Estimates, from a fitted model

For each compound: ML-estimated band gap E_g [eV]; ML-estimated enthalpy of formation [eV/atom]
CrGeSbO6 is 3.0, -1.95
FeI1.94Br0.06 is 4.7, -0.41
CuBiSCl1.6F0.4 is 1.3, -0.85
KCr(CuSe2)2 (Ama2) is 0.8, -0.60
Gd4SbGaO9 is 4.2, -3.14
K3GdGeSe5 is 2.3, -1.37
EuCu1.92Ag0.08SnSe4 is 1.6, -0.85
Ga1.6Y0.4O3 is 4.8, -2.61
AgMn(GeO3)2 is 2.1, -1.68
Br6Ga2K2 is 3.6, -1.46
TlFe2Se3 is 0.53, -0.41
BaO0.25Se0.75 is 3.1, -2.44
DyInO3 (dysprosium indate) is 3.7, -2.92
Eu2Ti2Pt3Se2O11 is 1.5, -2.04
NaCe0.7Gd0.3S2 is 2.3, -2.09
ZnSb2S4 is 1.8, -0.46
Li2C3O7NH9S0.52Te0.48 is 3.5, -1.01
EuMn4Zn3O12 is 1.3, -2.11
KFeSnSe4 is 1.2, -0.68
Na2Pd3Se0.97O3.03 is 0.9, -0.97
LiBi2AgS4 is 0.9, -0.50
Hg3Sb6S10Br is 1.7, -0.30
RbH3C2S3 is 3.9, -0.26
Ag1.1Pt0.83Pd0.14Bi0.194Y0.776S2.96 is 1.2, -0.94
Cs2Sn2ICl5 (Pm-3m) is 2.4, -1.51
Cs4BiAs3Se6.9S0.1 is 1.1, -0.75
In3CuF5 is 2.2, -1.98
P0.8Sb0.2 (Cmce) is 0.14, -0.02
Cs2Li2SnS4 is 3.2, -1.29
Tm2SO6 is 6.9, -3.04
MgZrGa2Se6 is 1.9, -1.14
Cu3LiV2O6 is 1.8, -1.77